Estimates from a network trained on simulations for materials that may not exist (not simulated directly).

With ML-r²SCAN shifted to the HSE06 gap, we obtain for Ta7Si8Ge2Cl7 (P-1, #2) a photon energy at which the direct absorption coefficient reaches 1 μm⁻¹ of 0.94 eV.
With ML-r²SCAN+U shifted to the HSE06 gap, we obtain for Mg2Y2O7 (Fd-3m, #227) a photon energy at which the direct absorption coefficient reaches 1 μm⁻¹ of 3.98 eV.
With ML-r²SCAN shifted to the HSE06 gap, we obtain for Ag2SrF8 (I-4, #82) a photon energy at which the direct absorption coefficient reaches 1 μm⁻¹ of 3.89 eV.
Calculations on Ba2CaFe2O6 (I4/mmm) with ML-r²SCAN+U shifted to the HSE06 gap yield a photon energy at which the direct absorption coefficient reaches 1 μm⁻¹ of 3.57 eV.
With ML-r²SCAN+U+rVV10 shifted to the HSE06 gap, we obtain for HfBrCl (Pmn2_1, #31) a photon energy at which the direct absorption coefficient reaches 1 μm⁻¹ of 1.40 eV.
Calculations on VNpNaO6 (P-31c, #163) with ML-r²SCAN shifted to the HSE06 gap + spin-orbit coupling yield a photon energy at which the direct absorption coefficient reaches 1 μm⁻¹ of 2.96 eV.
Calculations on Li2NaPSe4 (I-42m, #121) with ML-r²SCAN+rVV10 shifted to the HSE06 gap yield a photon energy at which the direct absorption coefficient reaches 1 μm⁻¹ of 3.27 eV.
With ML-r²SCAN+rVV10 shifted to the HSE06 gap, we obtain for CsH2I (Pmmn, #59) a photon energy at which the direct absorption coefficient reaches 1 μm⁻¹ of 5.46 eV.
Calculations on Si10H10AgClN4O4S (P2_12_12, #18) with ML-r²SCAN+rVV10 shifted to the HSE06 gap yield a photon energy at which the direct absorption coefficient reaches 1 μm⁻¹ of 4.49 eV.
With ML-r²SCAN+rVV10 shifted to the HSE06 gap, we obtain for C8H24InBSi2 (P-1) a photon energy at which the direct absorption coefficient reaches 1 μm⁻¹ of 5.96 eV.
Calculations on C11H9NaN2O6V (P-1, #2) with ML-r²SCAN+rVV10 shifted to the HSE06 gap yield a photon energy at which the direct absorption coefficient reaches 1 μm⁻¹ of 3.45 eV.
With ML-r²SCAN shifted to the HSE06 gap + spin-orbit coupling, we obtain for LiBiS2 (Pnma, #62) a photon energy at which the direct absorption coefficient reaches 1 μm⁻¹ of 1.93 eV.